compound  symmetry  case  theory  remark  transition level above valence band (+1/0) [eV]
BaSb2F12  P-1  O(F) defect  ML-HSE06  further charges may be stable  1.6
inverse spinel Zn2SnO4  P4_122  Al(Sn) defect  ML-DD-RSH-CAM  further charges may be stable  1.5
MgB9N  R-3m  O on N's site  ML-r²SCAN with HSE06 band edges  further charges may be stable  2.4
ZnS  R3m  Zr(Zn) defect  ML-HSE06  further charges may be stable  2.8
CaZnSe2  R3m  Zn(Se) defect  ML-r²SCAN+rVV10 with HSE06 band edges  further charges may be stable  1.6
Ga2O3  C2/m  interstitial Li  ML-r²SCAN with HSE06 band edges  further charges may be stable  4.2
BaMg3TiN4  Cm  C on N's site  ML-DD-RSH-CAM  further charges may be stable  0.8
SbAsSeS2  Fmmm  Sb on S's site  ML-HSE06  further charges may be stable  0.4